Rough figures, taken from calculations and perturbed at random

| Crystal | Case | Functional | (4+/2+) charge transition level above the VBM [eV] |
|---|---|---|---|
| baddeleyite (ZrO<sub>2</sub>) | defect pair of lanthanum replacing zirconium and chlorine replacing oxygen (La<sub>Zr</sub>–Cl<sub>O</sub>) | approximate HSE06 | 1.03 |